ML-r²SCAN predicts that a dilute Cr solute in Rh (Fm-3m) has a heat of solution from its element of -0.57 eV.

ML-r²SCAN gives Ag in dilute solid solution in face-centered cubic V a heat of solution from its element of 0.95 eV.

ML-r²SCAN predicts that Pd in dilute solid solution in Sc (No. 194) has a heat of solution from its element of -1.13 eV.

ML-r²SCAN predicts that Mn in dilute solid solution in Sn (No. 227) has a heat of solution from its element of 1.18 eV.